Surrogate-model predictions

Within surrogate hybrid DFT (HSE06), the Fe_Si–Ag_C pair in 3C-SiC in F-43m (remark: shallow levels aren't counted) is found to have a (-2/-1) charge transition level above the VBM of 1.91 eV.

Within ML-hybrid DFT (HSE06), the Si_Zr–N_O pair in ordered Hf0.5Zr0.5O2 in Pc (compositionally ordered alloy) (remark: shallow levels aren't counted) is found to have a (+3/+4) charge transition level above the VBM of 1.51 eV.

The Re_Si–F_O pair in quartz (SiO2) in P3221 was studied in estimated hybrid DFT (HSE06) (remark: shallow levels aren't counted), where its (0/+1) charge transition level above the VBM equals 4.2 eV.

Within surrogate hybrid DFT (HSE06), the Pd_Ge–Ga_Si pair in zinc blende Si0.5Ge0.5 in F-43m (compositionally ordered alloy) (remark: shallow levels aren't counted) is found to have an acceptor ionization energy (-1/0) of 0.45 eV.